Approximate values: calculated results with some random noise added.

The approximate r2SCAN+rVV10 with HSE06 band edges barrier height for holes going from CaPtO3 to MgF2 for the post-perovskite CaPtO3 (010)/tetragonal MgF2 (100) heterointerface is 5.6 eV.
In approximate r2SCAN+rVV10 with HSE06 band edges, the barrier height for electrons going from Sc2O3 to AgTaF6 associated with the tetragonal AgTaF6 (001)/cubic Sc2O3 (100) heterointerface is about -1.35 eV.
The approximate hybrid DFT (HSE06) result for the pairing energy (C(Ga)^• + Mn(Ga)^• → (C(Ga)–Mn(Ga))^••, isolated defects minus complex) of a manganese substitutional on gallium neighboring a carbon substitutional on gallium in wurtzite GaN (P63mc, no. 186) is about 0.10 eV.
Approximate DFT (r2SCAN) lowest energy found at a separation of 3.56 Å relative to the nearest-neighbor pair (charge state +1) for B on C's site next to S on C's site in C (Fd-3m): 1.6 eV.
The barrier height for electrons going from GaS to GeBi2Te4 for 1L-GeBi2Te4/1L-GaS, according to approximate r2SCAN+rVV10 with HSE06 band edges, is -1.28 eV.
Density functional theory with approximate hybrid DFT (HSE06) puts the change in the band offsets of In0.25Ga0.75N relative to GaN for a substitutional Al impurity (Ga or In site) at the In0.25Ga0.75N/GaN(0001) interface (2D concentration of 2.85×10¹⁴ atoms per cm²) at about 0.1 eV.
System: crystalline TiZrN2 on amorphous Al2O3 with 2 O/nm² between them (remark: a learned potential made the glass; doubtful); functional: approximate r2SCAN with HSE06 band edges; hole barrier height: 4.67 eV.
[approximate r2SCAN (Ansatz, on VASP's structure, spin orbit: False)] The electron SBH shift for Sn in a void of the film (site 1, with 2 Ti and 8 Si as neighbours) at a contact of amorphous Ti0.33Si0.67 on Si, sample 1 is about -0.14 eV.
The value we adopt for the approximate DFT (r2SCAN) migration energy barrier along the [1 -1 0] direction of interstitial fluorine (F(i)) diffusion in rutile GeO2 (charge state +1) is about 1.7 eV.
In this work, the interfacial segregation energy relative to bulk In0.5Al0.5As for Mn in place of Al, Ga or In at the interface of In0.5Al0.5As on In0.5Ga0.5As(001) (1.44×10¹⁴ per cm²) at the approximate DFT (r2SCAN) level is -0.08 eV.
Our approximate hybrid DFT (HSE06) estimate of the highest TS energy among impurity hops for vacancy-assisted diffusion of substitutional indium on gallium sites in zinc-blende GaSb (charge state -3) is 1.4 eV.
Approximate PBE0 puts the (0/2-) thermodynamic transition level above the valence band edge for a hydrogen interstitial neighboring a fluorine substitutional on oxygen in alpha-quartz GeO2 (remark: F_O–H_i(-2) has rearranged away from the named sites; the host may rearrange around F_O–H_i(-2); at or just beyond a band edge in HSE06) at about 6.11 eV.
Here the segregation energy normalised per defect for a Σ = 3 (112) boundary in molybdenum with the atom at its spacious site removed (2-fold cell) is given by approximate r2SCAN (VASP, on a learned potential's structure, coarse mesh) as about -0.29 eV.
In approximate DFT (r2SCAN), the segregation energy at the most favorable site associated with Ag alloyed with P (T = 550 K) is about -0.72 eV.
For the (5+/3+) thermodynamic transition level above the valence band edge of C on O's site next to N on O's site in α-Al2O3 (R-3c) (remark: C_O–N_O(+5) may not be converged; the host may rearrange around C_O–N_O(+3)), approximate DFT (r2SCAN) yields 0.6 eV.
Approximate hybrid DFT (HSE06) | interstitial Br at the Si0.5Ge0.5/Si(110) interface (2D concentration of 1.19×10¹⁴ atoms per cm²) (remark: another sort of site lies lower; the alloy is an ordered stand-in) | dopant segregation energy (interface minus Si bulk) | -0.1 eV
For 1L-BiTeCl/1L-InSe (remark: this method failed a lab check: barrier for holes), approximate r2SCAN+rVV10 with HSE06 band edges gives the barrier height for holes going from InSe to BiTeCl as 0.21 eV.
The ΔE_seg (bulk reference) that approximate r2SCAN (VASP, unrelaxed) assigns to Ga substituting for Ge in plane 3 (site 3, 2 Ge and 2 Si neighbors) at the a-Ti0.50(Si,Ge)0.50/Si0.5Ge0.5 interface, sample 10 is about -0.4 eV.
